Calculated results with some random noise added

4H-SiC (P63mc), Al on Si's site next to interstitial O by approximate HSE06 => ε(+/0) − Ev 0.43 eV
ferroelectric orthorhombic hafnia, pair made of strontium substituting for hafnium and strontium substituting for hafnium by approximate HSE06 => ε(-/2-) − Ev 0.94 eV
α-quartz GeO2 (P3121), F on O's site next to F on O's site by approximate HSE06 => binding energy (energy cost of separating the pair) for F_O⁻ + F_O⁺ -> (F_O-F_O)⁰ 1.77 eV
wurtzite gallium nitride, pair made of a gallium monovacancy and silicon substituting for gallium by approximate HSE06 => binding energy (energy cost of separating the pair) for Fermi energy at the valence band edge -0.55 eV